Estimates, from a fitted model

compound | ML-estimated enthalpy of formation [eV/atom]
Ge2S4Si -0.51
Ta2MoBr11 -0.92
CoBi 0.10
Rb3Fe7O12 -1.77
Ba₁₄P₁₉ -1.12
ZnFe2S4 -0.69
SrCuB₂O₅ -2.47
RhOF -1.30
B₄.₂₂₂C₀.₂N₀.₈ -0.40
V6Se -0.27
Co2TiFe -0.30
Cd₀.₂Mg₀.₈Te -0.94
TaH₄ClO₄ -1.64
cubic Ta₂.₇Sb₁.₃ (Pm3̄n, No. 223) -0.19
europium(III) bromide -2.03
RbAuI4 (P21/c) -0.63